VPd<sub>8</sub>In<sub>2</sub> (C2/m); ML-r2SCAN; elastic stiffness constant C<sub>66</sub> 75 GPa
NaBi<sub>4</sub>CoO<sub>8</sub> (Cmmm); ML-r²SCAN+U; elastic stiffness constant C<sub>66</sub> 26 GPa
Mg3In12Bi (P4/mmm); ML-r2SCAN; elastic stiffness constant C<sub>66</sub> 6 GPa
BaMg(PO4)Cl (P212121); ML-r2SCAN; elastic stiffness constant C<sub>66</sub> 31 GPa